1. AuN4Sc5Ta2 [I-42m, No. 121]: ML-r²SCAN reflectivity at the dip wavelength 37.7 %
2. CaN2As [P4/mmm]: ML-r2SCAN+rVV10 electronic density of states N(E_F) with SO coupling 0.216 per eV per atom
3. NaBa3TaO6 [P-1]: ML-r2SCAN shifted to the HSE06 gap V-number 36.0
4. VCr2Ir5 [Immm]: ML-r²SCAN ε_2 at 1.5 eV excluding the intraband (Drude) term 44.9